Estimated by a model fitted to DFT

Rh₂P (100) (Fm3̄m)/MnAl (001) (P4/mmm)
functional: ML-r2SCAN+rVV10
work of separation: 5.64 J/m2

Ti₆Ge₅ (010) (Ibam)/Y₂BiO₂ (001) (I4/mmm)
functional: ML-r2SCAN+rVV10
work of separation: 2.48 J/m2

Pm-3m CoGa(110) on P6/mmm ScB2(10-11)
functional: ML-r2SCAN+rVV10
work of separation: 3 J/m2

HfMo₂ (111) (Fd3̄m)/FePt (100) (P4/mmm)
functional: ML-r2SCAN+rVV10
work of separation: 4.88 J/m2

LaRu₂ (111) (Fd3̄m)/Hf₂Si (001) (I4/mcm)
functional: ML-r2SCAN+rVV10
work of separation: 3.2 J/m2

Ca₂Sn (001) (Pnma)/Sm₂O₂Se (011̄1) (P3̄m1)
functional: ML-r2SCAN+rVV10
work of separation: 0.94 J/m2

Fe (110)/BiOCl (001) stack
functional: ML-r2SCAN+rVV10
remark: this method failed a lab check: a work of adhesion's change between two substrates
work of separation: 0.71 J/m2

I4/mmm Sr3Ti2O7(001) on I41/a SrWO4(001)
functional: ML-r2SCAN+rVV10
work of separation: 0.79 J/m2

Rh(111) on ZrN(110) (rock salt structure)
functional: ML-r2SCAN+rVV10
remark: this method has passed no lab check, and failed one on pairs that react
work of separation: 4.14 J/m2

Pbam Y4C5(010) on P63/mmc Mg(0001)
functional: ML-r2SCAN+rVV10
work of separation: 1.72 J/m2

Au (111) (Fm3̄m)/VNi₃ (112) (I4/mmm)
functional: ML-r2SCAN+rVV10
work of separation: 3.36 J/m2

FeRh (111) (Pm3̄m)/GaGeTe (0001) (R3̄m)
functional: ML-r2SCAN+rVV10
remark: this method failed a lab check: work of separation
work of separation: 1.01 J/m2

CdSe (101̄0) (P6₃mc)/Ca₂Si (100) (Pnma)
functional: ML-r2SCAN+rVV10
work of separation: 1.27 J/m2

NiS (101̄1) (R3m)/SrSn₂As₂ (0001) (R3̄m)
functional: ML-r2SCAN+rVV10
work of separation: 0.63 J/m2

CdSiAs₂ (110) (I4̄2d)/MgMoO₄ (110) (C2/m)
functional: ML-r2SCAN+rVV10
work of separation: 0.38 J/m2

Au (100) (Fm3̄m)/K₂S (111) (Fm3̄m)
functional: ML-r2SCAN+rVV10
remark: this method failed a lab check: work of separation
work of separation: 0.46 J/m2

AlTi₄N₃ (0001) (P6₃/mmc)/Sr (0001) (P6₃/mmc)
functional: ML-r2SCAN+rVV10
work of separation: 2.13 J/m2

CuZn(110) on HfSi2(101) (C49 structure)
functional: ML-r2SCAN+rVV10
remark: this method has passed no lab check, and failed one on pairs that react
work of separation: 2.47 J/m2

LaYO₃ (001) (Pnma)/As₂Se₃ (010) (P2₁/c)
functional: ML-r2SCAN+rVV10
work of separation: 0.63 J/m2

Ta (100) (Im3̄m)/Ca₄Sb₂O (001) (I4/mmm)
functional: ML-r2SCAN+rVV10
remark: this method failed a lab check: work of separation
work of separation: 1.6 J/m2

CrSb (101̄0) (P6₃/mmc)/Pr₂O₃ (110) (Ia3̄)
functional: ML-r2SCAN+rVV10
remark: this method failed a lab check: work of separation
work of separation: 1.2 J/m2

YIr₂ (110) (Fd3̄m)/NaHF₂ (112̄0) (R3̄m)
functional: ML-r2SCAN+rVV10
remark: this method failed a lab check: work of separation
work of separation: 1.11 J/m2

Cd (0001)/LiGaO₂ (010) stack
functional: ML-r2SCAN+rVV10
remark: this method failed a lab check: a work of adhesion's change between two substrates
work of separation: 0.66 J/m2

TaB (010) (Cmcm)/Ni₃C (101̄4) (R3̄c)
functional: ML-r2SCAN+rVV10
work of separation: 5.74 J/m2